Predictions of a model fitted to DFT for possibly hypothetical materials (not first-principles results):

CsMg₃PTe₂ (P4₂/mmc, #131) by ML-r²SCAN+rVV10 → conduction-band effective mass 0.4 m0
HfPN₃ (C2/c, #15) by ML-r²SCAN, without spin-orbit coupling, over all directions → conduction-band effective mass 1.0 m0
LaIrWO₆ (P-31c, #163) by ML-r²SCAN+U → conduction-band effective mass 2.6 m0
Tl₃Y₂PuO₆ (C2/m, #12) by ML-r2SCAN meta-GGA → conduction-band effective mass 0.8 m0
lead metatantalate (PbTa₂O₆) (R3m, #160) by ML-r2SCAN meta-GGA → conduction-band effective mass 1.9 m0
Cs₃RbAc₂Re₂N₈ (P2₁, #4) by ML-HSE06 with spin-orbit coupling where it matters, over all directions → conduction-band effective mass 1.1 m0
ordered Na₀.₇₅Rb₀.₂₅H (I4/mmm, #139) by ML-r²SCAN+rVV10 → conduction-band effective mass 0.5 m0
CsRb2OsO4 (I-4m2) by ML-HSE06 with spin-orbit coupling where it matters, over all directions → conduction-band effective mass 6 m0
NpSe₂I₂ (C2/m, #12) by ML-r²SCAN+rVV10 → conduction-band effective mass 12 m0
K2TlScBr6 (R3) by ML-r²SCAN+rVV10 → conduction-band effective mass 5 m0
RbBe₂ReN₄ (Pmn2₁, #31) by ML-r2SCAN meta-GGA → conduction-band effective mass 1.6 m0
SrCa2NiAs4SO13 (Cmm2) by ML-r²SCAN+rVV10, without spin-orbit coupling, over all directions → conduction-band effective mass 1.6 m0
MgHg₂Zn₂Te₅ (I-4m2, #119) by ML-r²SCAN+rVV10 → conduction-band effective mass 0.08 m0
BaSi₆N₈ (Imm2, #44) by ML-r2SCAN meta-GGA → conduction-band effective mass 1.2 m0
BaGdSi₄N₇ (P6₃mc, #186) by ML-r2SCAN meta-GGA → conduction-band effective mass 0.6 m0
RbKTcF₆ (P-31c, #163) by ML-r2SCAN meta-GGA → conduction-band effective mass 42 m0
Ti₇Ge₇P₂H₄O₄F₄ (C2, #5) by ML-r²SCAN+rVV10 → conduction-band effective mass 0.8 m0
cadmium stannate (Cd₂SnO₄) (Fddd, #70) by ML-r²SCAN+rVV10 → conduction-band effective mass 0.22 m0
Ba₂Cr₃Pb₂Br₆F₈ (P4₁22, #91) by ML-r²SCAN+U → conduction-band effective mass 6 m0
TaSbO₄ (Cmmm, #65) by ML-r²SCAN+U → conduction-band effective mass 0.6 m0
Tm₄B₂O₉ (C2/m, #12) by ML-HSE06 with spin-orbit coupling where it matters, over all directions → conduction-band effective mass 0.9 m0
CaSrMnF₆ (P-31c, #163) by ML-r²SCAN+U → conduction-band effective mass 0.6 m0
Na₃Y₃Mg₃Te₃Rh₂Se₄ (R3m, #160) by ML-r²SCAN+rVV10 → conduction-band effective mass 0.6 m0
KYTh2O6 (P-3m1) by ML-r2SCAN meta-GGA → conduction-band effective mass 0.8 m0
GeTa(PO4)3 (R3c) by ML-r2SCAN meta-GGA → conduction-band effective mass 3 m0
Ge3O5 (C2/m) by ML-r²SCAN+U → conduction-band effective mass 0.7 m0
Be3GePN5 (P-4) by ML-r2SCAN meta-GGA → conduction-band effective mass 0.5 m0
CaCrP₂O₇ (P2₁/c, #14) by ML-r²SCAN+U → conduction-band effective mass 17 m0
Cd5SeS4 (P21), carriers: electrons by ML-HSE06 with spin-orbit coupling where it matters, over all directions → conduction-band effective mass 0.17 m0
Zn₅VN₅ (Pbcm, #57) by ML-r2SCAN meta-GGA → conduction-band effective mass 0.5 m0
MgSnO₂(OH)₂ (C2/m, #12) by ML-r2SCAN meta-GGA → conduction-band effective mass 0.4 m0
C₅H₅Br₂N (Pca2₁, #29) by ML-r²SCAN+rVV10 → conduction-band effective mass 5 m0